Q: What does ML-r2SCAN give for the (15-1) surface of Pd8Cu2Sb (space group C2/m)?
A: The surface formation energy is 1.45 J/m2.

Task: estimate the ML-r2SCAN result for the (001) surface of Cs2KMg2F7 (space group I4/mmm).
Answer: surface formation energy 0.16 J/m2

Task: estimate the ML-r2SCAN result for the (10-12) surface of MgSe (space group P3121).
Answer: surface formation energy 0.47 J/m2

Q: What does ML-r2SCAN give for Hf2PdSi4 (041) (space group Cmcm)?
A: The surface formation energy is 1.59 J/m2.